Ca2SBr2 (P-3m1) was studied in ML-HSE06, where its predicted band gap equals 4.59 eV.
I41md NbP(101) on P63/mmc CaIn2P2(0001), fit 2 was studied in ML-r²SCAN+rVV10 with HSE06 band edges (remark: this method failed a lab check), where its electron barrier equals 1.03 eV.
Within ML-r²SCAN+rVV10, the V(N)× defect in La₃GeN (Pnma, No. 62) (N-rich regime) is found to have a formation energy of 3.77 eV.
Within ML-r2SCAN, SrFe₄Zn₈ (I4/mmm, No. 139) is found to have a formation energy of -0.02 eV/atom.
The V(O)× defect in CsAcPdO₃ (C2/m, No. 12) (O-rich regime) was studied in ML-r²SCAN+rVV10, where its formation energy equals 2.86 eV.
Within ML-r²SCAN with hybrid band edges, the interface between a-AlO₁.₀₉N₀.₂₇ and silicon (remark: a learned potential made the glass; this method failed a lab check) is found to have an electron barrier of 1.29 eV.
Within ML-r²SCAN+rVV10, amorphous In33Zn30Sn26Al11 oxide (remark: a learned potential made the glass) is found to have a Young's modulus of 113 GPa.
P42/mnm IrO2(100) on P21/c NdS2(100) was studied in ML-r²SCAN+rVV10 (remark: this method failed a lab check), where its work of separation equals 2.06 J/m².